Compound & Space group & Functional & Reflectance (450 nm) [%] \\
\hline
Rh5Pt & Cmmm & ML-DFT-r2SCAN & 78.3 \\